Estimated by a model fitted to DFT

[surrogate r2SCAN+rVV10] ScSe (100)/KZnF3 (100) (remark: this method failed a lab check: work of separation): interface separation energy = 1 J/m²
[surrogate r2SCAN+rVV10] BP (100)/Te2SO7 (010): interface separation energy = 1.05 J/m²
[surrogate r2SCAN+rVV10] Pb (110)/hexagonal NbN (10-12): interface separation energy = 2.37 J/m²
[surrogate r2SCAN+rVV10] YGe3 (010)/Tb2O2Te (101) (remark: this method failed a lab check: work of separation): interface separation energy = 1.53 J/m²
[surrogate r2SCAN+rVV10] P63/mmc Tb(10-11) on P-3m1 La2O3(0001) (remark: this method failed a lab check: work of separation): interface separation energy = 1.34 J/m²
[surrogate r2SCAN+rVV10] InSb (111)A/Li3Sb (111): interface separation energy = 1.09 J/m²
[surrogate r2SCAN+rVV10] ZrB2 (10-11)/Hf5Te4 (100): interface separation energy = 1.37 J/m²
[surrogate r2SCAN+rVV10] KCl (001) (rock salt structure)/Pt (111) interface (remark: this method failed a lab check: a work of adhesion's change between two substrates): work of interfacial separation per unit area = 0.52 J/m²
[surrogate r2SCAN+rVV10] Fm-3m Co(111) on Pnma BaCu2Se2(101) (remark: this method failed a lab check: work of separation): interface separation energy = 1.94 J/m²
[surrogate r2SCAN+rVV10] InGa3N4 (010) [wurtzite (11-20)]/NaN3 (01-12): interface separation energy = 0.61 J/m²
[surrogate r2SCAN+rVV10] Cs2O (0001)/SrN2O6 (111): interface separation energy = 0.48 J/m²
[surrogate r2SCAN+rVV10] Y2C3 (100)/SmSF (001) (remark: this method failed a lab check: work of separation): interface separation energy = 1.45 J/m²